Estimated by a model fitted to DFT

Formula & Method & Remark & Work of separation [J m⁻²] \\
\hline
AlAs(100) on a SrZnF4(001) substrate & ML-estimated r²SCAN+rVV10 & - & 1.71 \\
Co2Si(001) on a ThSe(100) substrate & ML-estimated r²SCAN+rVV10 & - & 2.66 \\
Mg-ended aluminium diboride-structured MgB2(0001)–CuAu(101) interface & ML-estimated r²SCAN+rVV10 & this method has passed no lab check, and failed one on pairs that react & 2.77 \\
I4/mmm VNi3(001) on I4/mmm Na4OI2(001) & ML-estimated r²SCAN+rVV10 & this method failed a lab check: work of separation & 0.62 \\